Output of a DFT surrogate for known or invented materials:

Q: What does ML-r²SCAN give for ZnAsSeS (R3m)?
A: The interband ε2 (3 eV) is 5.7.

Q: What does ML-r²SCAN give for YAgZnAl (F-43m, no. 216)?
A: The interband ε2 (3 eV) is 14.

Task: estimate the ML-r²SCAN result for Ca5Cu (C2/m).
Answer: interband ε2 (3 eV) 2.4

Task: estimate the ML-r²SCAN result for Hf6ON (R-3, no. 148).
Answer: interband ε2 (3 eV) 14

Q: What does ML-r²SCAN give for Sr3CaSn (C2/m, no. 12)?
A: The interband ε2 (3 eV) is 5.5.

Task: estimate the ML-r²SCAN result for Co3MnN (Pm-3m).
Answer: interband ε2 (3 eV) 17

Q: What does ML-r²SCAN give for Hf7W6 (R-3m, no. 166)?
A: The interband ε2 (3 eV) is 19.

Q: What does ML-r²SCAN give for HfAu4Zn5 (Pc, no. 7)?
A: The interband ε2 (3 eV) is 14.